Surrogate-model predictions for possibly hypothetical materials

crystal & space group & functional & predicted band-gap energy [eV] \\
\hline
In$_{9}$Cu$_{2}$Te$_{6}$P$_{6}$H & Pna2$_{1}$ & ML-HSE06 & 0.82 \\
AgGeSiAs$_{3}$ & Cc & ML-HSE06 & 0.14 \\
SrAg$_{2}$GeS$_{4}$ & I$\bar{4}$2m & ML-HSE06 & 1.39 \\
HfTcO$_{4}$ & I$\bar{4}$m2 & ML-HSE06 & 2.52 \\
Ca$_{2}$Gd$_{3}$MgBi$_{3}$Pb$_{3}$S$_{18}$ & P$\bar{1}$ & ML-HSE06 & 1.89 \\
ScInTe$_{3}$ & C2/m & ML-HSEsol & 0.83 \\
Cu3Ag3Ta2Se8 & R3m & ML-HSE06 & 2.43 \\
LaPaO4 & I41/amd & ML-HSE06 & 4.52 \\
K$_{2}$NaScP$_{2}$ & Ibam & ML-HSE06 & 2.28 \\
SrPtIrGe2 & P4/nmm & ML-HSE06 & 0.00 \\
As$_{3}$SbS$_{6}$ & P$\bar{1}$ & ML-HSE06 with spin-orbit coupling & 2.27 \\
Cs$_{2}$Ag$_{3}$ZrF$_{12}$ & C2 & ML-HSE06 & 2.49 \\
RbMg5MnPt2Se9 & C2/c & ML-evGW0 & 0.87 \\
Nb$_{4}$AlIn$_{3}$O$_{13}$ & I$\bar{4}$2m & ML-HSE06 & 1.23 \\
BaZrS$_{3}$ & P4/mbm & ML-HSE06 & 1.25 \\
Pb$_{17}$AlZr$_{6}$O$_{36}$ & Pm & ML-HSE06 & 0.66 \\
Mn$_{2}$CoS$_{4}$O$_{12}$ & C2/m & ML-HSE06 & 4.16 \\
EuCuGeBiSe4 & P-1 & ML-HSE06 & 0.96 \\
Ta$_{5}$PtRh$_{6}$W$_{2}$ & P4/mmm & ML-HSE06 & 0.00 \\
K$_{2}$UPt$_{2}$S$_{6}$ & C2/m & ML-HSE06 & 2.16 \\
Rb2Cr2NpSe6 & C2/m & ML-HSE06 & 1.69 \\
double perovskite Sr$_{2}$MnReO$_{6}$ & - & ML-HSE06 & 1.00 \\
Ba$_{14}$Zr$_{3}$NiWN$_{16}$ & P$\bar{1}$ & ML-DD-r2SCANH with spin-orbit coupling & 1.92 \\
YSb$_{7}$(PO$_{4}$)$_{8}$ & Cm & ML-G0W0 with spin-orbit coupling & 5.98 \\